README: all listed values are machine-learned estimates of what the stated method would give and should not be cited as calculations or measurements. Some random noise has been added.

The ML-predicted r2SCAN result for the dopant segregation energy of the sulfur-on-Ge substitution at the buried interface of IrO2-covered Ge(001) (remark: an idealized interface) is -3.14 eV.
Applied to the Sb(0001)-on-La2SiO5(100) interface carrying carbon at 1.33 monolayer coverage (remark: not checked against measurements), ML-predicted r2SCAN gives the work of separation after relaxation as about 0.0 J/m².
The ML-predicted r2SCAN+rVV10 separation energy per unit area (after relaxation, impurity kept on the side that minimizes the energy) for NiAl(110) bonded to MoSi2(001) with hydrogen at 11.4 atoms per nm² in between (remark: this method has passed no lab check, and failed one on pairs that react) is about 1.74 J/m².
Entry for the TiAl(101)/BeAl2O4(101) interface after the addition of carbon at an areal density of 10.6 nm^-2 (remark: not checked against measurements): ML-predicted r2SCAN relaxed separation work (lower of the values for leaving the impurity on the film or on the substrate) = about 1.20 J/m².
The energy of segregation (dopant at the optimal interface site minus dopant in the semiconductor) for the nitrogen-on-Si substitution at the interface of NiP3 on Si(110) (remark: an idealized interface), according to ML-predicted r2SCAN, is -1.7 eV.
If you need the complex binding energy (> 0 is attractive) for neutral pair from neutral constituents for a substitutional vanadium impurity at the Ga site adjacent to Al in an interstitial position in monoclinic indium gallium zinc oxide InGaZnO4 (P2/m, No. 10, atomically ordered alloy), ML-predicted HSE06 gives about -0.6 eV.
In the ML-predicted HSE06 description of silicon-site scandium next to silicon-site copper in zinc-blende SiGe (No. 216, ordered alloy phase), the binding energy E_b for neutral pair from neutral constituents (energy released on pairing) is 0.5 eV.
Evaluating the binding energy (positive if they attract) (between neutral defects) for a complex of a missing Ge atom and Sr at the Si position (v(Ge)–Sr(Si)) in zinc-blende Si0.5Ge0.5 (compositionally ordered alloy) with ML-predicted HSE06 gives 2.87 eV.
What does ML-predicted r2SCAN give for the relaxed separation work (lower of the values for leaving the impurity on the film or on the substrate) of the Ti(0001)-on-ZnF2(100) interface carrying 11.0 atoms of magnesium per square nanometre (remark: not checked against measurements)? about 1.6 J/m².
